Approximate values from a learned model for real and hypothetical materials (not simulated directly):

[ML-r²SCAN+U] ZnF2 in Pbca: predicted band gap = 4.46 eV
[ML-r2SCAN meta-GGA] MoSr3O6 in Cmc21: predicted band gap = 2.41 eV
[ML-r²SCAN+rVV10] MgRb2Po2 in Ibam: predicted band gap = 1.92 eV
[ML-r2SCAN meta-GGA] CuSrSb2O5 in P-1: predicted band gap = 1.14 eV